{"formula": "melt-quenched amorphous As0.45Ge0.3Se0.25", "xc": "ML-r2SCAN+rVV10", "remark": "a learned potential made the glass", "Young's modulus [GPa]": 33.1}
{"formula": "a-Fe0.76Ti0.13Al0.11", "xc": "ML-r²SCAN", "remark": "a learned potential made the glass; the modulus is about 15% above a fully relaxed glass's", "Young's modulus [GPa]": 134}
{"formula": "melt-quenched amorphous Si0.45B0.26Na0.18Al0.11Ox", "xc": "ML-r2SCAN+rVV10", "remark": "a learned potential made the glass", "Young's modulus [GPa]": 48.7}
{"formula": "melt-quenched amorphous SiSnOx (Si:Sn = 74:26)", "xc": "ML-r2SCAN+rVV10", "remark": "a learned potential made the glass", "Young's modulus [GPa]": 68}
{"formula": "melt-quenched amorphous Si0.59P0.22Hf0.19Ox", "xc": "ML-r2SCAN+rVV10", "remark": "a learned potential made the glass", "Young's modulus [GPa]": 66}
{"formula": "melt-quenched amorphous N0.52Mo0.48", "xc": "ML-r²SCAN", "remark": "a learned potential made the glass; the modulus is about 15% above a fully relaxed glass's", "Young's modulus [GPa]": 207}
{"formula": "amorphous Si64N36 at 2.422 g/cm³", "xc": "ML-r2SCAN+rVV10", "remark": "a learned potential made the glass", "Young's modulus [GPa]": 151}
{"formula": "a-W0.69Ir0.27Zr0.04", "xc": "ML-r²SCAN", "remark": "a learned potential made the glass; the modulus is about 15% above a fully relaxed glass's", "Young's modulus [GPa]": 217}
{"formula": "melt-quenched amorphous Bi0.4Te0.23Al0.2W0.17Ox", "xc": "ML-r2SCAN+rVV10", "remark": "a learned potential made the glass", "Young's modulus [GPa]": 48.8}
{"formula": "melt-quenched amorphous Ge0.59Ti0.22Ba0.12Y0.07Ox", "xc": "ML-r2SCAN+rVV10", "remark": "a learned potential made the glass", "Young's modulus [GPa]": 66}
{"formula": "melt-quenched amorphous Si0.64Te0.21Ge0.15", "xc": "ML-r2SCAN+rVV10", "remark": "a learned potential made the glass", "Young's modulus [GPa]": 66}
{"formula": "melt-quenched amorphous Zn0.7Sn0.16Ga0.14Ox", "xc": "ML-r2SCAN+rVV10", "remark": "a learned potential made the glass", "Young's modulus [GPa]": 103}
{"formula": "melt-quenched amorphous SiGeOx (Si:Ge = 56:44)", "xc": "ML-r2SCAN+rVV10", "remark": "a learned potential made the glass", "Young's modulus [GPa]": 56}
{"formula": "melt-quenched amorphous B0.48Al0.27Si0.25Ox", "xc": "ML-r2SCAN+rVV10", "remark": "a learned potential made the glass", "Young's modulus [GPa]": 52.1}
{"formula": "melt-quenched amorphous tungsten oxynitride (WN2)", "xc": "ML-r2SCAN+rVV10", "remark": "a learned potential made the glass", "Young's modulus [GPa]": 149}
{"formula": "amorphous Ge27Si3Hf56Se14", "xc": "ML-r2SCAN+rVV10", "remark": "a learned potential made the glass", "Young's modulus [GPa]": 112}
{"formula": "melt-quenched amorphous boron bismuth oxynitride (B0.8Bi0.2O1.265N0.156)", "xc": "ML-r2SCAN+rVV10", "remark": "a learned potential made the glass", "Young's modulus [GPa]": 48.5}
{"formula": "a-Co0.81Hf0.19", "xc": "ML-r²SCAN", "remark": "a learned potential made the glass; the modulus is about 15% above a fully relaxed glass's", "Young's modulus [GPa]": 148}
{"formula": "amorphous Si71Hf29 oxide", "xc": "ML-r2SCAN+rVV10", "remark": "a learned potential made the glass", "Young's modulus [GPa]": 73}
{"formula": "melt-quenched amorphous Ge0.6Zn0.23W0.17Ox", "xc": "ML-r2SCAN+rVV10", "remark": "a learned potential made the glass", "Young's modulus [GPa]": 51.1}
{"formula": "melt-quenched amorphous Zn0.4Mg0.29La0.18Lu0.13Ox", "xc": "ML-r2SCAN+rVV10", "remark": "a learned potential made the glass", "Young's modulus [GPa]": 94}
{"formula": "melt-quenched amorphous Al0.68Mg0.15P0.1Si0.07Ox", "xc": "ML-r2SCAN+rVV10", "remark": "a learned potential made the glass", "Young's modulus [GPa]": 126}
{"formula": "amorphous Mg39S36Se25", "xc": "ML-r2SCAN+rVV10", "remark": "a learned potential made the glass", "Young's modulus [GPa]": 43.2}
{"formula": "melt-quenched amorphous Se0.53Si0.33S0.14", "xc": "ML-r2SCAN+rVV10", "remark": "a learned potential made the glass", "Young's modulus [GPa]": 13.0}
{"formula": "melt-quenched amorphous Si0.7Ca0.25Ga0.05Ox", "xc": "ML-r2SCAN+rVV10", "remark": "a learned potential made the glass", "Young's modulus [GPa]": 66}
{"formula": "amorphous Sn85Zr10Fe5 oxide", "xc": "ML-r2SCAN+rVV10", "remark": "a learned potential made the glass", "Young's modulus [GPa]": 128}
{"formula": "amorphous Ge4Se36Te60", "xc": "ML-r2SCAN+rVV10", "remark": "a learned potential made the glass", "Young's modulus [GPa]": 17.4}
{"formula": "melt-quenched amorphous Ge0.41Se0.32Ti0.27", "xc": "ML-r2SCAN+rVV10", "remark": "a learned potential made the glass", "Young's modulus [GPa]": 63}
{"formula": "melt-quenched amorphous Y0.63Ta0.23Zr0.14Ox", "xc": "ML-r2SCAN+rVV10", "remark": "a learned potential made the glass", "Young's modulus [GPa]": 116}
{"formula": "melt-quenched amorphous Ti0.37Bi0.29Ta0.25La0.09Ox", "xc": "ML-r2SCAN+rVV10", "remark": "a learned potential made the glass", "Young's modulus [GPa]": 84}
{"formula": "melt-quenched amorphous SiNH (atomic ratio Si:N:H = 38:52:10, mass density 3.289 g cm⁻³)", "xc": "ML-r2SCAN+rVV10", "remark": "a learned potential made the glass", "Young's modulus [GPa]": 314}
{"formula": "a-Ni0.57Co0.25Si0.18", "xc": "ML-r²SCAN", "remark": "a learned potential made the glass; the modulus is about 15% above a fully relaxed glass's", "Young's modulus [GPa]": 138}